Estimates for ideal, clean interfaces

We ran estimated r2SCAN+rVV10 on P-3m1 BaMg2As2(0001) on Fm-3m K2Se(111) and found that its ideal work of separation (W_sep) is 0.48 J m-2.
We ran estimated r2SCAN+rVV10 on a Nb₃S₄(11-20)/TaB(001) junction and found that its ideal work of separation (W_sep) is 2.83 J m-2.
When a Pb(100)/NiSi₂(111) junction is calculated with estimated r2SCAN+rVV10, the ideal work of separation (W_sep) is 1.3 J m-2.
We ran estimated r2SCAN+rVV10 on R-3c IrF3(10-11) on Fm-3m CdO(100) and found that its ideal work of separation (W_sep) is 1.28 J m-2.
We ran estimated r2SCAN+rVV10 on a Ni₃Si(110)/ZnAl₂S₄(110) junction (remark: this method failed a lab check: work of separation) and found that its ideal work of separation (W_sep) is 2.1 J m-2.
When a Cr₃C(001)/Ni₂In₃(10-10) junction is calculated with estimated r2SCAN+rVV10, the ideal work of separation (W_sep) is 3.83 J m-2.
When Cmcm HfSi2(010) on C2/m Y2Si2O7(110) is calculated with estimated r2SCAN+rVV10 (remark: this method failed a lab check: work of separation), the ideal work of separation (W_sep) is 1.27 J m-2.
We ran estimated r2SCAN+rVV10 on an InN(0001)A/rhombohedral InSe(0001) junction and found that its ideal work of separation (W_sep) is 0.56 J m-2.
When Pa-3 ZnSe2(110) on P-3m1 SnS2(0001) is calculated with estimated r2SCAN+rVV10, the ideal work of separation (W_sep) is 0.22 J m-2.
When a Mo₅Si₃(110)/CdSnP₂(110) junction is calculated with estimated r2SCAN+rVV10 (remark: this method failed a lab check: work of separation), the ideal work of separation (W_sep) is 2.61 J m-2.
When a bcc W(110)/Sr₂B₂O₅(001) junction is calculated with estimated r2SCAN+rVV10 (remark: this method failed a lab check: work of separation), the ideal work of separation (W_sep) is 1.21 J m-2.
We ran estimated r2SCAN+rVV10 on a Sb₂Te₂Se(0001)/SrCaSi(001) junction and found that its ideal work of separation (W_sep) is 0.77 J m-2.